Surrogate-model predictions

* film of 413 MAX phase AlTi<sub>4</sub>N<sub>3</sub> (0001) on hcp thallium (10-11): surrogate r2SCAN+rVV10 work of separation W<sub>sep</sub> 2.5 J m-2